{"formula": "BaSnO3/BaSn0.5Ge0.5O3 on Sr0.5Pb0.5HfO3(001)", "xc": "an ML model of a dielectric-dependent hybrid+SOC", "remark": "this method failed a lab check", "valence-band edge of the first layer above that of the second layer [eV]": -0.45}
{"formula": "Ba0.5Sr0.5TiO3–La0.5Bi0.5Al0.25Sc0.75O3 heterointerface, coherently strained to (001)-oriented SrTiO3", "xc": "an ML model of a dielectric-dependent hybrid+SOC", "remark": "this method failed a lab check", "valence-band edge of the first layer above that of the second layer [eV]": -0.68}
{"formula": "Ba0.5Ca0.5Hf0.25Sn0.75O3–NaTa0.5Sb0.5O3 heterointerface, coherently strained to (001)-oriented SrHf0.25Ti0.75O3", "xc": "an ML model of a dielectric-dependent hybrid+SOC", "remark": "this method failed a lab check", "valence-band edge of the first layer above that of the second layer [eV]": -0.09}
{"formula": "Ba0.5Pb0.5Hf0.25Ti0.75O3–Ba0.5Sr0.5ZrO3 heterointerface, coherently strained to (001)-oriented BiSc0.75In0.25O3", "xc": "an ML model of a dielectric-dependent hybrid+SOC", "remark": "this method failed a lab check", "valence-band edge of the first layer above that of the second layer [eV]": 1.09}
{"formula": "SrHfO3/Sr0.5Ba0.5TiO3 on SrHfO3(001)", "xc": "an ML model of a dielectric-dependent hybrid+SOC", "remark": "this method failed a lab check", "valence-band edge of the first layer above that of the second layer [eV]": -0.94}
{"formula": "La0.5Bi0.5InO3/CaZr0.5Ti0.5O3 on BiScO3(001)", "xc": "an ML model of a dielectric-dependent hybrid+SOC", "remark": "this method failed a lab check", "valence-band edge of the first layer above that of the second layer [eV]": 0.92}
{"formula": "CaSnO3–Ca0.5Pb0.5Sn0.75Ge0.25O3 heterointerface, coherently strained to (001)-oriented Ba0.5Pb0.5TiO3", "xc": "an ML model of a dielectric-dependent hybrid+SOC", "remark": "this method failed a lab check", "valence-band edge of the first layer above that of the second layer [eV]": -1.51}
{"formula": "KTa0.75Nb0.25O3–YSc0.5Lu0.5O3 heterointerface, coherently strained to (001)-oriented Sr0.5Pb0.5SnO3", "xc": "an ML model of a dielectric-dependent hybrid+SOC", "remark": "this method failed a lab check", "valence-band edge of the first layer above that of the second layer [eV]": -0.08}
{"formula": "KTa0.25Nb0.75O3/Ba0.5Ca0.5HfO3 on SrZr0.5Sn0.5O3(001)", "xc": "an ML model of a dielectric-dependent hybrid+SOC", "remark": "this method failed a lab check", "valence-band edge of the first layer above that of the second layer [eV]": 0.59}
{"formula": "β-Al1.5In0.25Ga0.25O3–β-Al0.75In0.5Ga0.75O3 heterointerface, coherently strained to (010)-oriented β-Al1.5In0.25Ga0.25O3", "xc": "an ML model of a dielectric-dependent hybrid+SOC", "remark": "this method failed a lab check", "valence-band edge of the first layer above that of the second layer [eV]": -0.28}
{"formula": "β-Al0.25In0.25Ga1.5O3/β-Al0.75Ga1.25O3 on β-Al0.25Ga1.75O3(010)", "xc": "an ML model of a dielectric-dependent hybrid+SOC", "remark": "this method failed a lab check", "valence-band edge of the first layer above that of the second layer [eV]": 0.00}
{"formula": "Sr0.5Pb0.5Hf0.75Sn0.25O3–Ba0.5Pb0.5Zr0.75Ge0.25O3 heterointerface, coherently strained to (001)-oriented BaTiO3", "xc": "an ML model of a dielectric-dependent hybrid+SOC", "remark": "this method failed a lab check", "valence-band edge of the first layer above that of the second layer [eV]": 0.12}
{"formula": "β-(Al0.75Ga0.25)2O3–β-Al0.25In0.5Ga1.25O3 heterointerface, coherently strained to (001)-oriented β-Al0.75Ga1.25O3", "xc": "an ML model of a dielectric-dependent hybrid+SOC", "remark": "this method failed a lab check", "valence-band edge of the first layer above that of the second layer [eV]": -0.57}
{"formula": "LaAl0.5Sc0.5O3–Ba0.5Sr0.5Zr0.75Sn0.25O3 heterointerface, coherently strained to (001)-oriented KNbO3", "xc": "an ML model of a dielectric-dependent hybrid+SOC", "remark": "this method failed a lab check", "valence-band edge of the first layer above that of the second layer [eV]": 0.53}
{"formula": "K0.5Ag0.5NbO3–PbHfO3 heterointerface, coherently strained to (001)-oriented BiScS3", "xc": "an ML model of a dielectric-dependent hybrid+SOC", "remark": "this method failed a lab check", "valence-band edge of the first layer above that of the second layer [eV]": -0.47}
{"formula": "LaAl0.75Sc0.25O3–Sr0.5Pb0.5TiO3 heterointerface, coherently strained to (001)-oriented La0.5Bi0.5AlO3", "xc": "an ML model of a dielectric-dependent hybrid+SOC", "remark": "this method failed a lab check", "valence-band edge of the first layer above that of the second layer [eV]": -1.24}
{"formula": "PbTiO3/PbHf0.5Ge0.5O3 on Sr0.5Pb0.5Hf0.75Sn0.25O3(001)", "xc": "an ML model of a dielectric-dependent hybrid+SOC", "remark": "this method failed a lab check", "valence-band edge of the first layer above that of the second layer [eV]": 0.26}
{"formula": "AgNbO3–BiGaO3 heterointerface, coherently strained to (001)-oriented La0.5Y0.5AlO3", "xc": "an ML model of a dielectric-dependent hybrid+SOC", "remark": "this method failed a lab check", "valence-band edge of the first layer above that of the second layer [eV]": 0.07}
{"formula": "β-Al0.75Ga1.25O3/β-Al0.5In0.25Ga1.25O3 on β-In0.25Ga1.75O3(010)", "xc": "an ML model of a dielectric-dependent hybrid+SOC", "remark": "this method failed a lab check", "valence-band edge of the first layer above that of the second layer [eV]": -0.05}
{"formula": "CaTiO3/PbTi0.75Ge0.25O3 on LaAlO3(001)", "xc": "an ML model of a dielectric-dependent hybrid+SOC", "remark": "this method failed a lab check", "valence-band edge of the first layer above that of the second layer [eV]": -1.35}
{"formula": "Ba0.5Sr0.5Sn0.5Ti0.5O3–SrHf0.5Ti0.5O3 heterointerface, coherently strained to (001)-oriented SrSnO3", "xc": "an ML model of a dielectric-dependent hybrid+SOC", "remark": "this method failed a lab check", "valence-band edge of the first layer above that of the second layer [eV]": -0.06}
{"formula": "β-Al0.75In0.5Ga0.75O3–β-(Al0.75In0.25)2O3 heterointerface, coherently strained to (001)-oriented β-Al2O3", "xc": "an ML model of a dielectric-dependent hybrid+SOC", "remark": "this method failed a lab check", "valence-band edge of the first layer above that of the second layer [eV]": 0.39}
{"formula": "Ba0.5Sr0.5Hf0.5Sn0.5O3–BiInO3 heterointerface, coherently strained to (001)-oriented PbHf0.75Ti0.25O3", "xc": "an ML model of a dielectric-dependent hybrid+SOC", "remark": "this method failed a lab check", "valence-band edge of the first layer above that of the second layer [eV]": -1.35}
{"formula": "La0.5Bi0.5AlO3–Sr0.5Pb0.5Sn0.75Ge0.25O3 heterointerface, coherently strained to (001)-oriented BaHf0.5Ti0.5O3", "xc": "an ML model of a dielectric-dependent hybrid+SOC", "remark": "this method failed a lab check", "valence-band edge of the first layer above that of the second layer [eV]": -0.15}